Estimated by a model fitted to DFT

1. wurtzite gallium nitride (space group P6₃mc, no. 186), cadmium–zirconium complex (Cd_Ga–Zr_Ga): surrogate HSE06 hybrid DFT (remark: shallow levels aren't counted) transition level above valence band (+1/0) 0.07 eV
2. monoclinic HfO2 (space group P21/c), In on Hf's site next to interstitial Fe: ML-HSE06 hybrid DFT (remark: shallow levels aren't counted) transition level above valence band (+2/+1) 2.16 eV